ML estimates for possibly hypothetical materials (not first-principles results):

Compound  Space group  System  Theory  Workfunction [eV]
La3HfTe4  P-3m1  (0001)-oriented surface  ML-r2SCAN meta-GGA  4.12
Sr2Ge2Si  P-1  (001)-oriented surface  ML-r2SCAN meta-GGA  2.82
Sr2Rh4CuSb3  P-4m2  (001) surface  ML-r2SCAN meta-GGA  2.46
Rb2FeSr2N2  Cmce  (010)-oriented surface  ML-r2SCAN meta-GGA  2.17